Machine-learning estimates, not calculations

a film of trigonal Ni₂In₃ (011̄1) on tetragonal CuAu (001) was studied in ML-r2SCAN+rVV10, where its interfacial work of separation equals 2.7 J m⁻².
Within ML-r2SCAN+rVV10, Fd-3m YIr2(100) on Pnma Ca2GeO4(100) (remark: this method failed a lab check: work of separation) is found to have an interfacial work of separation of 1.5 J m⁻².
Within ML-r2SCAN+rVV10, a film of hexagonal AlB₂ (101̄1) on orthorhombic Au₂O₃ (100) (remark: this method failed a lab check: work of separation) is found to have an interfacial work of separation of 5.2 J m⁻².
P21/m MoTe2(001) on R-3m NaTmS2(0001) was studied in ML-r2SCAN+rVV10 (remark: this method failed a lab check: work of separation), where its interfacial work of separation equals 0.3 J m⁻².
Within ML-r2SCAN+rVV10, a film of orthorhombic HfSi (110) on hexagonal MoTe₂ (0001) (remark: this method failed a lab check: work of separation) is found to have an interfacial work of separation of 0.6 J m⁻².
Within ML-r2SCAN+rVV10, the interface between Hf (0001) and Ti-terminated Ti₂SC (0001) (remark: this method has passed no lab check, and failed one on pairs that react) is found to have an interfacial work of separation of 3.9 J m⁻².
Within ML-r2SCAN+rVV10, a film of antifluorite Rh₂P (111) on hexagonal Tc (101̄0) is found to have an interfacial work of separation of 3.5 J m⁻².
a film of cubic TaC (100) on TiSi₂ (111) [Fddd] was studied in ML-r2SCAN+rVV10, where its interfacial work of separation equals 1.6 J m⁻².
Within ML-r2SCAN+rVV10, a film of cubic NbO (100) on pyrite-type RuSe₂ (100) (remark: this method failed a lab check: work of separation) is found to have an interfacial work of separation of 2.7 J m⁻².
Within ML-r2SCAN+rVV10, a film of rhombohedral Ti₅Al₂C₃ (0001) on rhombohedral Sb₂TeSe₂ (0001) (remark: this method failed a lab check: work of separation) is found to have an interfacial work of separation of 2.8 J m⁻².
a film of orthorhombic VB (001) on hexagonal Ta₂AlC (0001) was studied in ML-r2SCAN+rVV10, where its interfacial work of separation equals 5.6 J m⁻².
Within ML-r2SCAN+rVV10, P-6m2 NbN(10-12) on P63/mmc Nb2GaC(10-10) is found to have an interfacial work of separation of 2.5 J m⁻².
Within ML-r2SCAN+rVV10, P63/mcm Y5Ge3(10-10) on F-43m CdSe(110) (remark: this method failed a lab check: work of separation) is found to have an interfacial work of separation of 1.9 J m⁻².
Within ML-r2SCAN+rVV10, P-3m1 MgBr2(0001) on R-3 SbI3(0001) is found to have an interfacial work of separation of 0.2 J m⁻².
a film of Pu2C3-type Y₂C₃ (100) on bcc Na (100) was studied in ML-r2SCAN+rVV10, where its interfacial work of separation equals 0.8 J m⁻².
the interface between Y (0001) and LaGaO₃ (010) was studied in ML-r2SCAN+rVV10 (remark: this method failed a lab check: a work of adhesion's change between two substrates), where its interfacial work of separation equals 3.9 J m⁻².
a film of tetragonal WSi₂ (001) on hexagonal TaS₂ (0001) was studied in ML-r2SCAN+rVV10, where its interfacial work of separation equals 1.3 J m⁻².
Within ML-r2SCAN+rVV10, P213 PdGa(100) on Pm-3m ScAl3(110) is found to have an interfacial work of separation of 2.4 J m⁻².
a film of orthorhombic PtGe₂ (010) on cubic KMgF₃ (100) was studied in ML-r2SCAN+rVV10 (remark: this method failed a lab check: work of separation), where its interfacial work of separation equals 0.3 J m⁻².
Within ML-r2SCAN+rVV10, a film of Td-WTe₂ (001) on orthorhombic LaOS (110) (remark: this method failed a lab check: work of separation) is found to have an interfacial work of separation of 0.5 J m⁻².
Within ML-r2SCAN+rVV10, the interface between Ti (0001) and CaSnO₃ (001) (remark: this method failed a lab check: a work of adhesion's change between two substrates) is found to have an interfacial work of separation of 5 J m⁻².
I4/mcm Ta2Ni(101) on I-42d CuGaS2(101) was studied in ML-r2SCAN+rVV10 (remark: this method failed a lab check: work of separation), where its interfacial work of separation equals 2.9 J m⁻².
Within ML-r2SCAN+rVV10, a film of orthorhombic W₂C (010) on cubic TiRu (100) is found to have an interfacial work of separation of 5 J m⁻².
a film of C49 ZrSi₂ (001) on trigonal SrMg₂Bi₂ (101̄1) was studied in ML-r2SCAN+rVV10 (remark: this method failed a lab check: work of separation), where its interfacial work of separation equals 0.9 J m⁻².